Approximate values from a learned model for possibly hypothetical materials (not calculations):

Ba₂AlInO₅ (Imma); ML-r2SCAN; cohesive energy: 5.49 eV/atom
BaNp2Bi2P (P4/mmm); ML-r2SCAN+rVV10; cohesive energy: 4.33 eV/atom
Y₃TiBi₁₂ (P4/mmm); ML-r2SCAN; cohesive energy: 3.18 eV/atom
SiPdZnGa (F-43m); ML-r2SCAN; cohesive energy: 3.36 eV/atom
Au₂CdZn (Fm-3m); ML-r2SCAN+rVV10; cohesive energy: 2.81 eV/atom
HoScZn (Pnma); ML-r2SCAN; cohesive energy: 3.54 eV/atom
Y7Ge2Te2 (I4/mmm); ML-r2SCAN; cohesive energy: 4.71 eV/atom
LaIr12B6 (R-3m); ML-r2SCAN; cohesive energy: 7.03 eV/atom
Ba₇Nb₂AsS₁₀ (Pnma); ML-r2SCAN+rVV10; cohesive energy: 5.17 eV/atom
CaYMg₂ (P4mm); ML-r2SCAN; cohesive energy: 2.43 eV/atom
Sr₂Al₃Sb (R-3m); ML-r2SCAN; cohesive energy: 3.27 eV/atom
NbSnAl (P3m1); ML-r2SCAN; cohesive energy: 4.61 eV/atom
La₂₁Zn₂Si₈O₃ (Cmmm); ML-r2SCAN; cohesive energy: 4.86 eV/atom
ScZnIn₂CuTe₆ (Cm); ML-r2SCAN; cohesive energy: 3.13 eV/atom
La3MgFe (C2/m); ML-r2SCAN; cohesive energy: 3.57 eV/atom
Ac₂TiMoW₃ (Pnma); ML-r2SCAN; cohesive energy: 5.78 eV/atom
C₂Ru₃Pb₃ (Pm); ML-r2SCAN; cohesive energy: 5.23 eV/atom
Ta₃W₂Rh (P-3m1); ML-r2SCAN; cohesive energy: 7.77 eV/atom
Sc₂FeZn (P4/mmm); ML-r2SCAN; cohesive energy: 3.69 eV/atom
Ca₂Ni₂Zn (C2/c); ML-r2SCAN; cohesive energy: 3.19 eV/atom
RhCuAl₂ (Cmme); ML-r2SCAN; cohesive energy: 4.88 eV/atom
Ca₅ZnIn₁₅Cu (Cmmm); ML-r2SCAN; cohesive energy: 2.71 eV/atom
TiV₄Se₅S₃ (P6₃mc); ML-r2SCAN+rVV10; cohesive energy: 4.77 eV/atom
Sr₄CaO₅ (C2/m); ML-r2SCAN; cohesive energy: 5.37 eV/atom